Machine-learning estimates, not calculations

| formula | functional | remark | work of separation [J/m²] |
|---|---|---|---|
| SrNb$_4$O$_6$(001) on Pt$_2$Si(101) | ML-r2SCAN+rVV10 | - | 1.77 |
| Mg(10$\bar{1}$0) on Li(110) | ML-r2SCAN+rVV10 | - | 1.19 |
| Pnma BaCu2Se2(001) on Pnma TlAgTe(001) | ML-r2SCAN+rVV10 | - | 0.92 |
| Tc(0001) on Al$_5$C$_3$N(0001) | ML-r2SCAN+rVV10 | this method failed a lab check: work of separation | 2.15 |
| Hf$_5$Te$_4$(110) on Si(100) | ML-r2SCAN+rVV10 | this method failed a lab check: work of separation | 1.48 |
| interface between Pb(001) and Nb$_2$C(01$\bar{1}$2) | ML-r2SCAN+rVV10 | this method has passed no lab check, and failed one on pairs that react | 2.15 |
| YCu$_5$(0001) on Pb(111) | ML-r2SCAN+rVV10 | - | 1.86 |
| InGaN$_2$(110) [wurtzite (10-10)] on Cu$_2$HgSiSe$_4$(110) | ML-r2SCAN+rVV10 | - | 0.88 |
| BaMoO$_3$(100) on NdPt$_2$(100) | ML-r2SCAN+rVV10 | - | 2.57 |
| Pt$_2$Si(100) on VN(100) | ML-r2SCAN+rVV10 | - | 1.79 |
| CoF$_2$(101) on Mg$_3$Sb$_2$(10$\bar{1}$1) | ML-r2SCAN+rVV10 | - | 0.86 |
| FeCo(110) on Ti$_5$Se$_4$(110) | ML-r2SCAN+rVV10 | - | 2.19 |
| YCo$_5$(11$\bar{2}$1) on LuRh$_2$(111) | ML-r2SCAN+rVV10 | - | 3.78 |
| Mo$_2$C(010) on Sr$_2$Ge(100) | ML-r2SCAN+rVV10 | this method failed a lab check: work of separation | 1.87 |
| HfC(100) on NbRu(110) | ML-r2SCAN+rVV10 | - | 3.83 |
| Co$_2$B(110) on InP(110) | ML-r2SCAN+rVV10 | this method failed a lab check: work of separation | 3.05 |
| Ni$_2$Si(101) on NiGe(001) | ML-r2SCAN+rVV10 | - | 2.9 |
| PdSi(011) on Ti$_3$Al(20$\bar{2}$1) | ML-r2SCAN+rVV10 | - | 3.29 |
| Pd(111) on BaAu$_2$P$_4$(001) | ML-r2SCAN+rVV10 | this method failed a lab check: work of separation | 2.88 |
| Ni$_2$B(101) on V$_2$C(010) | ML-r2SCAN+rVV10 | - | 4.8 |
| TbMg(100) on YPt$_2$(100) | ML-r2SCAN+rVV10 | - | 3.6 |
| Al(111) on Sr-ended SrSnO3(010) (orthorhombic perovskite structure) | ML-r2SCAN+rVV10 | this method failed a lab check: a work of adhesion's change between two substrates | 1.28 |
| PrMg(100) on MgB$_9$N(0001) | ML-r2SCAN+rVV10 | this method failed a lab check: work of separation | 2.45 |
| MgPd(110) on NaRhO$_2$(10$\bar{1}$4) | ML-r2SCAN+rVV10 | this method failed a lab check: work of separation | 1.85 |
| LiPd(10$\bar{1}$0) on Sr$_3$Sn$_2$O$_7$(100) | ML-r2SCAN+rVV10 | this method failed a lab check: work of separation | 1.17 |
| Zn$_2$PN$_3$(100) on cubic C(111) | ML-r2SCAN+rVV10 | - | 1.89 |
| Pt(110) on Ti$_2$C(110) | ML-r2SCAN+rVV10 | - | 6.5 |
| Zr$_5$Al$_3$C(10$\bar{1}$0) on LaScO$_3$(001) | ML-r2SCAN+rVV10 | this method failed a lab check: work of separation | 1.85 |
| TiSi$_2$(010) (Cmcm) on Cu$_2$SnTe$_3$(010) | ML-r2SCAN+rVV10 | - | 1.42 |
| Ba$_2$ZnN$_2$(101) on Na$_2$S(111) | ML-r2SCAN+rVV10 | - | 0.63 |
| Fm-3m LaSe(100) on P21212 Pd7Se4(010) | ML-r2SCAN+rVV10 | - | 2.34 |
| P63/mmc Er(0001) on Pm-3n Nb3Te(111) | ML-r2SCAN+rVV10 | - | 3.04 |